Surrogate-model predictions

Calculations on Fm-3m Al(100) with an Im-3m Fe(110) overlayer with ML-estimated r2SCAN+rVV10 yield an ideal work of separation of 3.91 J/m2.

With ML-estimated r2SCAN+rVV10, we obtain for C2/m In2Si2O7(010) with a Fm-3m MgO(100) overlayer an ideal work of separation of 1.26 J/m2.

With ML-estimated r2SCAN+rVV10, we obtain for Ir(001) on PtSi(210) (MnP structure) (remark: this method has passed no lab check, and failed one on pairs that react) an ideal work of separation of 3.85 J/m2.

Calculations on R-3c GaBO3(10-11) with a Pm-3m TmIn3(110) overlayer with ML-estimated r2SCAN+rVV10 (remark: this method failed a lab check: work of separation) yield an ideal work of separation of 1.83 J/m2.

With ML-estimated r2SCAN+rVV10, we obtain for Pt3Sn(111) on NaF(001) (rock salt structure) (remark: this method failed a lab check: a work of adhesion's change between two substrates) an ideal work of separation of 0.42 J/m2.

Calculations on I4/mmm Y2BiO2(001) with a Fm-3m TiN(100) overlayer with ML-estimated r2SCAN+rVV10 yield an ideal work of separation of 1.55 J/m2.

Calculations on P-43m Cu3TaSe4(100) with a Fm-3m ScSe(100) overlayer with ML-estimated r2SCAN+rVV10 (remark: this method failed a lab check: work of separation) yield an ideal work of separation of 1.19 J/m2.

Calculations on I41/amd HfSiO4(100) with a P4/mbm Ta3B2(100) overlayer with ML-estimated r2SCAN+rVV10 (remark: this method failed a lab check: work of separation) yield an ideal work of separation of 1.95 J/m2.

With ML-estimated r2SCAN+rVV10, we obtain for F-43m GaAs(111)B with a P63mc CdBr2(0001) overlayer an ideal work of separation of 0.23 J/m2.

With ML-estimated r2SCAN+rVV10, we obtain for P21/m TiS3(10-1) with a F-43m BAs(110) overlayer an ideal work of separation of 0.9 J/m2.

With ML-estimated r2SCAN+rVV10, we obtain for Pm-3m BaSnO3(110) with a Fm-3m MgO(100) overlayer an ideal work of separation of 0.9 J/m2.

With ML-estimated r2SCAN+rVV10, we obtain for Fddd TiGe2(001) with a Fm-3m Co(111) overlayer an ideal work of separation of 3.83 J/m2.

With ML-estimated r2SCAN+rVV10, we obtain for Fm-3m Au(110) with a P63/mcm Hf5Si3(10-11) overlayer an ideal work of separation of 3.76 J/m2.

With ML-estimated r2SCAN+rVV10, we obtain for P42/mnm MoO2(100) on Pnnm CrB4(001) an ideal work of separation of 2.89 J/m2.

With ML-estimated r2SCAN+rVV10, we obtain for R-3m RbLaS2(10-14) with a Fm-3m Al(111) overlayer (remark: this method failed a lab check: work of separation) an ideal work of separation of 0.56 J/m2.

With ML-estimated r2SCAN+rVV10, we obtain for P4/mmm MnAl(001) with a P4/mmm FePt(101) overlayer an ideal work of separation of 4.13 J/m2.

Calculations on I4/mcm Mo2B(001) with a Pm-3m ScRh3(100) overlayer with ML-estimated r2SCAN+rVV10 yield an ideal work of separation of 6.02 J/m2.

With ML-estimated r2SCAN+rVV10, we obtain for P42/nmc ZrO2(001) with a Pm-3m CsAu(110) overlayer an ideal work of separation of 0.54 J/m2.

Calculations on Pnma Cd2GeAs4(100) with a Pbam Y4C5(010) overlayer with ML-estimated r2SCAN+rVV10 (remark: this method failed a lab check: work of separation) yield an ideal work of separation of 1.8 J/m2.

Calculations on Pbam Ru5Si3(110) with a Cmcm SrSn(111) overlayer with ML-estimated r2SCAN+rVV10 yield an ideal work of separation of 2.44 J/m2.

With ML-estimated r2SCAN+rVV10, we obtain for C2/m CuNbO3(021) with a Fm-3m Ir(111) overlayer (remark: this method failed a lab check: work of separation) an ideal work of separation of 1.51 J/m2.

With ML-estimated r2SCAN+rVV10, we obtain for Pm-3m YZn(110) with a P6/mmm TiB2(10-12) overlayer an ideal work of separation of 3.15 J/m2.

With ML-estimated r2SCAN+rVV10, we obtain for Pm-3m ScF3(110) with a F-43m GaP(110) overlayer an ideal work of separation of 0.93 J/m2.

With ML-estimated r2SCAN+rVV10, we obtain for a film of Ga(010) on rhombohedral MoB2-structured MoB2(10−14) (remark: this method has passed no lab check, and failed one on pairs that react) an ideal work of separation of 2.64 J/m2.